Predictions of a model fitted to DFT for real and hypothetical materials (not first-principles results):

Zr$_{2}$Pd$_{15}$Ga$_{2}$ (space group R$\bar{3}$m, no. 166) was studied in ML-r²SCAN, where its λ × ρ$_{0}$ equals 19.8 ×10⁻¹⁶ Ω m².
Ta(110) [Im$\bar{3}$m]/AlWO$_{4}$(20$\bar{1}$) [C2/m] was studied in ML-r2SCAN+rVV10, where its interface dipole (ID) equals -0.57 eV.
K$_{2}$CeNpTe$_{4}$ (space group P2/m, no. 10) was studied in ML-r2SCAN+rVV10 shifted to the HSE06 gap, where its direct-transition absorption onset at α = 1 × 10⁴ cm⁻¹ equals 2.42 eV.
Rb₂Cu₂USe₄ (space group C2/m) was studied in ML-r2SCAN+rVV10 shifted to the HSE06 gap, where its direct-transition absorption onset at α = 10 × 10⁴ cm⁻¹ equals 2.55 eV.